Approximate values from a learned model:

ML-r2SCAN run on KAuBi3 (Cmcm) finished: G-modulus = 10 GPa
ML-r2SCAN with HSE06 band edges run on alumotantite (AlTaO4), Si-for-Al substitution (Si(Al)) (remark: further charges may be stable) finished: donor level (0/1+) above E_v = 4.5 eV
ML-r2SCAN+rVV10 with HSE06 band edges run on monolayer ZrNCl on AuIn2(111) (remark: this method failed a lab check) finished: Schottky barrier to the conduction band = 0.2 eV
ML-r2SCAN run on NaSr3RuNb4S15(010) surface (Pmc21) finished: surface energy = 0.3 J m⁻²
ML-r2SCAN run on NdMo2SbO9 (C2/c) finished: electron band mass = 3 mₑ
ML-HSE06 run on chalcopyrite MgGeAs2(001) surface, from the bulk band edges finished: valence band maximum below the vacuum level = 5.5 eV
ML-r2SCAN run on SrRh2O4(100) surface (Fd-3m) finished: valence band maximum below the vacuum level = 3.4 eV
ML-r2SCAN+rVV10 run on Y2SnSe4 (Pnma) finished: estimated band gap = 1.6 eV